Learned estimates of DFT results for real and hypothetical materials:

[ML-HSE06 + spin-orbit coupling] junction between In₀.₃₇₅Ga₀.₆₂₅As₀.₈₇₅Sb₀.₁₂₅ and In₀.₆₈₇₅Ga₀.₃₁₂₅As₀.₃₇₅P₀.₆₂₅ grown on GaAs₀.₅Sb₀.₅(110) (remark: this method failed a lab check): VBO (In₀.₃₇₅Ga₀.₆₂₅As₀.₈₇₅Sb₀.₁₂₅ − In₀.₆₈₇₅Ga₀.₃₁₂₅As₀.₃₇₅P₀.₆₂₅) = 0.4 eV
[ML-HSE06 + spin-orbit coupling] junction between In₀.₁₈₇₅Ga₀.₈₁₂₅As₀.₄₃₇₅P₀.₅₆₂₅ and Hg₀.₄₃₇₅Zn₀.₅₆₂₅S₀.₄₃₇₅Se₀.₄₃₇₅Te₀.₁₂₅ grown on GaAs(001) (remark: this method failed a lab check): VBO (In₀.₁₈₇₅Ga₀.₈₁₂₅As₀.₄₃₇₅P₀.₅₆₂₅ − Hg₀.₄₃₇₅Zn₀.₅₆₂₅S₀.₄₃₇₅Se₀.₄₃₇₅Te₀.₁₂₅) = 0.2 eV
[ML-HSE06 + spin-orbit coupling] junction between Al₀.₆₂₅Ga₀.₃₇₅As₀.₀₆₂₅Sb₀.₉₃₇₅ and InP grown on AlAs₀.₁₂₅Sb₀.₈₇₅(001) (remark: this method failed a lab check): VBO (Al₀.₆₂₅Ga₀.₃₇₅As₀.₀₆₂₅Sb₀.₉₃₇₅ − InP) = 0.5 eV
[ML-HSE06 + spin-orbit coupling] In0.0625Ga0.9375As/AlAs0.1875P0.8125 on GaAs(001) (remark: this method failed a lab check): VBO (In₀.₀₆₂₅Ga₀.₉₃₇₅As − AlAs₀.₁₈₇₅P₀.₈₁₂₅) = 0.9 eV
[ML-HSE06 + spin-orbit coupling] junction between In₀.₉₃₇₅Ga₀.₀₆₂₅As and In₀.₆₂₅Al₀.₃₇₅As grown on InP(001) (remark: this method failed a lab check): VBO (In₀.₉₃₇₅Ga₀.₀₆₂₅As − In₀.₆₂₅Al₀.₃₇₅As) = 0.3 eV
[ML-HSE06 + spin-orbit coupling] junction between In₀.₂₅Al₀.₄₃₇₅Ga₀.₃₁₂₅N and Mg₀.₃₇₅Zn₀.₆₂₅O grown on ZnO(0001) (remark: this method failed a lab check): VBO (In₀.₂₅Al₀.₄₃₇₅Ga₀.₃₁₂₅N − Mg₀.₃₇₅Zn₀.₆₂₅O) = 0.2 eV
[ML-HSE06 + spin-orbit coupling] junction between GaAs₀.₃₁₂₅Sb₀.₆₈₇₅ and In₀.₄₃₇₅Al₀.₅₆₂₅As₀.₇₅P₀.₂₅ grown on InP(001) (remark: this method failed a lab check): VBO (GaAs₀.₃₁₂₅Sb₀.₆₈₇₅ − In₀.₄₃₇₅Al₀.₅₆₂₅As₀.₇₅P₀.₂₅) = 0.9 eV
[ML-HSE06 + spin-orbit coupling] junction between Zn₀.₃₁₂₅Mg₀.₆₈₇₅S and Ge₀.₈₇₅Sn₀.₁₂₅ grown on Si₀.₇₅Ge₀.₂₅(001) (remark: this method failed a lab check): VBO (Zn₀.₃₁₂₅Mg₀.₆₈₇₅S − Ge₀.₈₇₅Sn₀.₁₂₅) = -2.5 eV